Estimates for ideal, clean interfaces

With estimated r2SCAN+rVV10, we obtain for an inverse perovskite Ti₃InN (110)/cubic SrTl (100) stack a work of separation of 2.73 J/m². With estimated r2SCAN+rVV10, we obtain for a hexagonal Ru (101̄1)/cubic BeSe (100) stack (remark: this method failed a lab check: work of separation) a work of separation of 2.16 J/m². With estimated r2SCAN+rVV10, we obtain for a hexagonal MgB₂ (0001)/B2 TlCl (110) stack (remark: this method failed a lab check: work of separation) a work of separation of 0.72 J/m². With estimated r2SCAN+rVV10, we obtain for a cubic RuTe₂ (110)/cubic GaN (110) stack a work of separation of 0.94 J/m². Calculations on P-3m1 Er2O2Se(01-11) on Fd-3m Si(110) with estimated r2SCAN+rVV10 yield a work of separation of 1.31 J/m². With estimated r2SCAN+rVV10, we obtain for a body-centered cubic Ra (110)/hexagonal WN (101̄0) stack a work of separation of 1.8 J/m². With estimated r2SCAN+rVV10, we obtain for Pnma Ni2Si(001) on Fm-3m Cs2PbCl6(100) (remark: this method failed a lab check: work of separation) a work of separation of 0.43 J/m². With estimated r2SCAN+rVV10, we obtain for a cubic Cu₃Au (110)/hexagonal HfB₂ (0001) stack a work of separation of 4.22 J/m². Calculations on a tetragonal Mo₅Si₃ (101)/cubic YIr₂ (111) stack with estimated r2SCAN+rVV10 yield a work of separation of 4.33 J/m². With estimated r2SCAN+rVV10, we obtain for a ζ-Fe2N-type W₂C (101)/TiO₂ (100) [P4₂/mnm] stack (remark: this method failed a lab check: work of separation) a work of separation of 1.97 J/m². With estimated r2SCAN+rVV10, we obtain for a face-centered cubic Au (110)/tetragonal Nb₅Se₄ (110) stack a work of separation of 1.41 J/m². Calculations on P42/ncm AuBr(001) on P63/mmc AgCoO2(10-10) with estimated r2SCAN+rVV10 yield a work of separation of 0.3 J/m². With estimated r2SCAN+rVV10, we obtain for a V (110) coating on OsO₂ (101) (rutile structure) (remark: this method has passed no lab check, and failed one on pairs that react) a work of separation of 5.8 J/m². Calculations on a rhombohedral Ti₈C₅ (011̄2)/orthorhombic Zr₃AlN (021) stack with estimated r2SCAN+rVV10 yield a work of separation of 3.37 J/m². Calculations on a B2 LiTl (100)/hexagonal PdTe (101̄1) stack with estimated r2SCAN+rVV10 yield a work of separation of 1.63 J/m². With estimated r2SCAN+rVV10, we obtain for a tetragonal CoGa₃ (100)/cubic Ge (100) stack (remark: this method failed a lab check: work of separation) a work of separation of 1.9 J/m². With estimated r2SCAN+rVV10, we obtain for a cubic Mo₃Ge (100)/trigonal CdAs₂O₆ (101̄0) stack (remark: this method failed a lab check: work of separation) a work of separation of 3.69 J/m². With estimated r2SCAN+rVV10, we obtain for P63/mcm Zr5Al3C(10-11) on I41/amd Mo2N(101) a work of separation of 4.53 J/m². Calculations on I4/m Hf5Te4(110) on F-43m BN(110) with estimated r2SCAN+rVV10 (remark: this method failed a lab check: work of separation) yield a work of separation of 1.03 J/m². Calculations on a tetragonal PaAs₂ (001)/rhombohedral CsICl₂ (112̄0) stack with estimated r2SCAN+rVV10 (remark: this method failed a lab check: work of separation) yield a work of separation of 0.82 J/m². Calculations on a face-centered cubic Ag (100)/tetragonal SnO₂ (100) stack with estimated r2SCAN+rVV10 (remark: this method failed a lab check: work of separation) yield a work of separation of 0.94 J/m². Calculations on an orthorhombic Pt₃Ge₂ (001)/wurtzite-stannite Cu₂MgSiS₄ (010) stack with estimated r2SCAN+rVV10 (remark: this method failed a lab check: work of separation) yield a work of separation of 0.56 J/m². With estimated r2SCAN+rVV10, we obtain for a CuAu-type NbIr (101)/monoclinic SrBi₂O₄ (100) stack (remark: this method failed a lab check: work of separation) a work of separation of 1.45 J/m². Calculations on a Ca (001) coating on C-terminated Ti₃AlC (001) (antiperovskite structure) with estimated r2SCAN+rVV10 (remark: this method has passed no lab check, and failed one on pairs that react) yield a work of separation of 1.56 J/m². Calculations on a cubic MgAu (110)/tetragonal CuBSe₂ (101) stack with estimated r2SCAN+rVV10 (remark: this method failed a lab check: work of separation) yield a work of separation of 1.14 J/m². Calculations on P43212 Cu2S(101) on Pbca PdS2(001) with estimated r2SCAN+rVV10 yield a work of separation of 0.52 J/m². With estimated r2SCAN+rVV10, we obtain for a hexagonal Zr (101̄0)/α-V₃S (101) stack a work of separation of 3.74 J/m². Calculations on a hexagonal TiB₂ (101̄2)/face-centered cubic Ag (110) stack with estimated r2SCAN+rVV10 yield a work of separation of 2.54 J/m². Calculations on a tetragonal TaRu (101)/monoclinic TaSb₂ (201̄) stack with estimated r2SCAN+rVV10 yield a work of separation of 3.02 J/m². With estimated r2SCAN+rVV10, we obtain for a hexagonal Be (0001)/cubic AlP (111)B stack (remark: this method failed a lab check: work of separation) a work of separation of 1.46 J/m². Calculations on a cubic Ca (111)/fcc Cu (110) stack with estimated r2SCAN+rVV10 yield a work of separation of 2.49 J/m². Calculations on a cubic InAs (110)/chalcopyrite-type ZnSnSb₂ (110) stack with estimated r2SCAN+rVV10 yield a work of separation of 1.3 J/m².